Estimates, from a fitted model

# ML-estimated microhardness [GPa]; ML-estimated shear modulus G [GPa]; ML-estimated volume per atom [Å³]
Sr$_{2}$SO, 3.18, 39.0, 22
LaPb, 1.38, 25.2, 32
HfNbTaMoErC$_{5}$, 20.1, 167, 12.0
TlCuHgGeTe4, 1.27, 13.6, 29
HfTiNbVMoC$_{5}$, 26.7, 191, 10.8
IFe$_{2}$, 2.16, 17.3, 19.9
Co$_{0.04}$B$_{1.1}$Rh$_{0.96}$ (P6$_{3}$/mmc), 15.3, 117, 9.8
Ni21Ag25, 2.02, 43.5, 14.2
Ca$_{0.5}$Sr$_{0.5}$Ga$_{2}$Ge$_{2}$, 3.97, 35.1, 22
H$_{4}$Ti (Pnma), 4.71, 34.5, 6.6
Nb$_{2}$Tl$_{3}$Cu$_{3}$Se$_{8}$, 1.72, 13.3, 26
Ti$_{0.05}$V$_{0.95}$C, 31.2, 197, 9.4
Pr$_{5}$O$_{3}$, 4.42, 30.6, 22
La$_{0.31}$Ca$_{0.69}$O$_{6}$, 2.35, 12.8, 15.2
TaSe$_{4}$, 2.14, 25.7, 23
YTiMn, 3.48, 31.4, 20